the (10-10) Ti2Ba3Si surface [P63/mmc] was studied in ML-RPBE, where its adsorption energy of O by RPBE equals -2.58 eV.
the (110) La4MgGa3 surface [I4/mmm] was studied in ML-RPBE, where its adsorption energy of N by RPBE equals -1.31 eV.
Within ML-RPBE, the (10-3) Ti9O10 surface [P-1] is found to have an adsorption energy of H by RPBE of -0.46 eV.
the (112) Ti4Co3Zn surface [Pmmm] was studied in an ML model of the study of adsorption in HSE06+D4 (starting from r2SCAN's structures), where its adsorption energy of H2O by HSE06+D4 equals -1.05 eV.
the (01-11) Ni2GaAlSi surface [P3m1] was studied in an ML model of the study of adsorption in HSE06 (starting from r2SCAN's structures), where its adsorption energy of H by HSE06 equals -0.34 eV.
the (311) TaGe2 surface [Fddd] was studied in ML-RPBE, where its adsorption energy of OOH by RPBE equals 2.27 eV.
Within ML-RPBE, the (010) surface of Co15Ni2Sn [Cmcm] is found to have an adsorption energy of O by RPBE of 0.47 eV.
Within ML-RPBE, the (001) MoGaSn surface [I41md] is found to have an adsorption energy of H by RPBE of -0.28 eV.